1. Ag2BaCl6 [Immm, No. 71]: ML-r2SCAN+rVV10 energy of formation -1.3 eV/atom
2. BiHg2Pt [Cmce, No. 64]: ML-DFT-r2SCAN energy of formation -0.1 eV/atom